# Estimates from a network trained on simulations (not simulated directly)

When cubic MnMoWTi [F-43m, no. 216] is calculated with ML-r²SCAN, the absorption of a small sphere in water (400 to 700 nm) is 8.36 μm²/μm³.
We ran ML-r²SCAN on Y2Pt9In [P4/mmm] and found that its absorption of a small sphere in water (400 to 700 nm) is 10.3 μm²/μm³.
When tetragonal Ru<sub>2</sub>CoIn [P4/mmm, no. 123] is calculated with ML-r²SCAN, the absorption of a small sphere in water (400 to 700 nm) is 12.2 μm²/μm³.
When tetragonal GaCu<sub>12</sub>Si<sub>3</sub> [P4/mmm, no. 123] is calculated with ML-r²SCAN, the absorption of a small sphere in water (400 to 700 nm) is 26.3 μm²/μm³.
When monoclinic Au<sub>5</sub>Pd<sub>8</sub>Sn<sub>12</sub>Al<sub>2</sub>Sr [C2/m, no. 12] is calculated with ML-r²SCAN, the absorption of a small sphere in water (400 to 700 nm) is 15.0 μm²/μm³.
When orthorhombic Ag<sub>3</sub>Sr<sub>4</sub>F [Pmm2, no. 25] is calculated with ML-r²SCAN, the absorption of a small sphere in water (400 to 700 nm) is 47.0 μm²/μm³.
When tetragonal GaRhCoV [I-4m2, no. 119] is calculated with ML-r²SCAN, the absorption of a small sphere in water (400 to 700 nm) is 8.22 μm²/μm³.
When cubic SnZr [Fm-3m, no. 225] is calculated with ML-r²SCAN, the absorption of a small sphere in water (400 to 700 nm) is 13.5 μm²/μm³.
We ran ML-r²SCAN on Sr2Ca4In3Ge9Te12 [Cmmm] and found that its absorption of a small sphere in water (400 to 700 nm) is 9.1 μm²/μm³.
We ran ML-r²SCAN on tetragonal GaRhY<sub>2</sub>C [P4/mmm, no. 123] and found that its absorption of a small sphere in water (400 to 700 nm) is 19.1 μm²/μm³.
When cubic IrZr<sub>6</sub>Si [Pm-3, no. 200] is calculated with ML-r²SCAN, the absorption of a small sphere in water (400 to 700 nm) is 14.4 μm²/μm³.
We ran ML-r²SCAN on Y3Pd3Al [Imm2] and found that its absorption of a small sphere in water (400 to 700 nm) is 26.6 μm²/μm³.
We ran ML-r²SCAN on YB6 [Pm-3m] and found that its absorption of a small sphere in water (400 to 700 nm) is 10.1 μm²/μm³.
When PdFe2Au2 [Cmc21] is calculated with ML-r²SCAN, the absorption of a small sphere in water (400 to 700 nm) is 17.8 μm²/μm³.
When trigonal CrScCO [P3m1, no. 156] is calculated with ML-r²SCAN, the absorption of a small sphere in water (400 to 700 nm) is 14.3 μm²/μm³.
We ran ML-r²SCAN on orthorhombic AlZn<sub>2</sub>Cu<sub>2</sub> [Pmmn, no. 59] and found that its absorption of a small sphere in water (400 to 700 nm) is 16.8 μm²/μm³.
We ran ML-r²SCAN+rVV10 on SrBi2Sb [P4/mmm] and found that its absorption of a small sphere in water (400 to 700 nm) is 13.5 μm²/μm³.
We ran ML-r²SCAN on orthorhombic Zn<sub>2</sub>Co<sub>2</sub>Pt [Cmmm, no. 65] and found that its absorption of a small sphere in water (400 to 700 nm) is 16.9 μm²/μm³.
When ThZrSiC [P-3m1] is calculated with ML-r²SCAN, the absorption of a small sphere in water (400 to 700 nm) is 14.1 μm²/μm³.
We ran ML-r²SCAN on Sr3Pt2Au2Ge4 [Immm] and found that its absorption of a small sphere in water (400 to 700 nm) is 24.7 μm²/μm³.
We ran ML-r²SCAN on triclinic Y<sub>6</sub>Sb<sub>3</sub>Te<sub>4</sub>CSe<sub>2</sub> [P-1, no. 2] and found that its absorption of a small sphere in water (400 to 700 nm) is 10.8 μm²/μm³.
When cubic Ni<sub>7</sub>Li [Fm-3m, no. 225] is calculated with ML-r²SCAN, the absorption of a small sphere in water (400 to 700 nm) is 16.6 μm²/μm³.
We ran ML-r²SCAN on tetragonal Ta<sub>4</sub>Ag<sub>5</sub>Y [P4/mmm, no. 123] and found that its absorption of a small sphere in water (400 to 700 nm) is 18.7 μm²/μm³.
We ran ML-r²SCAN on hexagonal Au<sub>3</sub>PtPd<sub>4</sub>Y<sub>4</sub>La<sub>4</sub> [P6<sub>3</sub>/mmc, no. 194] and found that its absorption of a small sphere in water (400 to 700 nm) is 24.0 μm²/μm³.